Neural-network predictions for possibly hypothetical materials (not simulated directly):

With ML-r2SCAN, we obtain for CdZnTe2(110) contacted by Ti2AlN an interfacial energy σ of -0.11 J/m².

With ML-r2SCAN, we obtain for SiGe(001) contacted by Ni3Si an interfacial energy σ of 0.92 J/m².

Calculations on AlAs(110) contacted by LaC2 with ML-r2SCAN yield an interfacial energy σ of -0.11 J/m².

With ML-r2SCAN, we obtain for Ge(001) contacted by Ti2AlC an interfacial energy σ of -0.01 J/m².

With ML-r2SCAN, we obtain for CdTe(001) contacted by YAu an interfacial energy σ of -0.44 J/m².

Calculations on ZnSe(001) contacted by VPt with ML-r2SCAN yield an interfacial energy σ of 1.18 J/m².

With ML-r2SCAN, we obtain for ZnTe(001) contacted by K an interfacial energy σ of -2.10 J/m².

With ML-r2SCAN, we obtain for β-Ga2O3(100) contacted by ZrZn an interfacial energy σ of -2.80 J/m².

Calculations on GaN(0001) contacted by Ni3Sb with ML-r2SCAN yield an interfacial energy σ of 1.46 J/m².

With ML-r2SCAN, we obtain for LaC2 on c-BN(001) an interfacial energy σ of 3.17 J/m².

With ML-r2SCAN, we obtain for Sc3Si5 on Cd2SeTe(001) an interfacial energy σ of -0.20 J/m².

With ML-r2SCAN, we obtain for 4H-SiC(0001) contacted by HfH2 an interfacial energy σ of 1.94 J/m².